Approximate values: calculated results with some random noise added.

Using approximate HSE06 hybrid DFT, we find that the pairing energy (positive = bound) for neutral pair from neutral constituents for a complex of a phosphorus-on-silicon substitution and a silicon vacancy in 3C-SiC (F-43m) (remark: P_Si–v_Si can rearrange into a lower defect; v_Si can rearrange into a lower defect) is 1.34 eV.
This section concerns vacancy-assisted diffusion of substitutional ruthenium on platinum sites in cubic Pt (Fm-3m, fcc) (remark: The final single points moved r2SCAN's barrier by -0.27 eV, so it depends on the k-points, or on which electronic state a run finds), whose vacancy formation energy in approximate r2SCAN meta-GGA is 0.78 eV.
Going by approximate HSE06 + spin-orbit coupling, the change in n-type Schottky barrier height for a-Ti0.50Si0.50/Si (contact sample 11, dopant: Sb_Si, plane 4, site 1, NN: 4 Si) should be about -0.5 eV.
For the conduction-band edge of the top layer above that of the bottom layer of BiTeCl on SnS2, approximate r2SCAN+rVV10 with HSE06 band edges yields -0.4 eV.
Based on approximate HSE06 hybrid DFT, the pairing energy (positive = bound) for (Al_Si–V_C)• from Al_Si′ + V_C•• for a complex of an aluminum-on-silicon substitution and a carbon vacancy in zinc-blende SiC is estimated at 1.6 eV.
For S on Ge's site next to interstitial F in diamond-cubic Ge (Fd-3m), approximate HSE06 hybrid DFT gives the trap depth E_c − E_t (−/+) as about 0.4 eV.
This section concerns largely disordered AlZr on amorphous ZrO2 with 7 O/nm² between them (remark: a learned potential made the glass), whose W_sep (unrelaxed) in approximate r2SCAN meta-GGA is 3.50 J/m².
For a system consisting of Si in place of Ga at the interface of InAs on GaSb(001) (1.33×10¹⁴ per cm²), the approximate HSE06 hybrid DFT E_seg (relative to bulk GaSb) is 0.0 eV.
Question: For a (11-22) grain boundary in Ru with C in hole 1 and O in hole 3, what is the mean segregation energy ΔE_seg per point defect in approximate r2SCAN (Ansatz, on a learned potential's structure, grain ang: 15, mesh ang: 32, relaxed ang: 10)? Answer: about -0.45 eV.
Using approximate dielectric-dependent hybrid + spin-orbit coupling, we find that the conduction-band edge of the second layer above that of the first layer for LaGaO3/PbTiO3 on a (001) SrTiO3 substrate (remark: this method failed a lab check: barrier for electrons) is about -2.32 eV.
The upper-bound estimate of the three-dimensional migration energy barrier for Fe migration by the interstitial mechanism in Ga2O3 (C2/m, β-phase, charge +2, unpaired electrons: 4), according to approximate r2SCAN meta-GGA, is about 1.1 eV.
The approximate r2SCAN meta-GGA functional places the diffusion barrier in the (0 1 0) plane (upper limit) for interstitial lanthanum (La_i) diffusion in monoclinic hafnium zirconium oxide (HfZrO4) (Pc, ordered ferroelectric, charge state +3) (remark: r2SCAN's barrier changed by -0.43 eV from the smaller supercell to the larger, so it may not be converged in the cell's size; In r2SCAN a form with the displaced host atom further from the guest, or the host further rearranged, lies up to 0.4 eV below the lowest compact form; The r2SCAN search in 96 sites also met a path whose top is at only about 2.9 eV; The lowest form's or the saddle's largest moves, in the smaller cell and then in HSE06, add up to over 0.8 Å, so HSE06's value is less sure) at about 3.7 eV.
The short answer is that the approximate r2SCAN (Ansatz, on a learned potential's structure, mesh ang: 32) mean segregation energy ΔE_seg per point defect for a Σ5(310) Ir GB with Si_i at site 1 is -1.4 eV.
The Schottky barrier height for holes obtained with approximate r2SCAN with HSE06 band edges for Ta2Co on Cd2SeTe(001) (remark: this method failed its lab check) is 0.96 eV.
